Predictions of a model fitted to DFT (not simulated directly):

crystal	symmetry	method	intrinsic resistivity at 300 K [μΩ-cm]
Ni$_{4}$SiB	Pnma	ML-r2SCAN meta-GGA	23.6
NaLaRu$_{4}$As$_{4}$	P4mm	ML-r2SCAN meta-GGA	35.2
Y$_{3}$CCl$_{3}$	I4$_{1}$32	ML-r2SCAN meta-GGA	101
Nb$_{4}$Fe$_{7}$Sn	P$\bar{3}$m1	ML-DFT (PBEsol)	129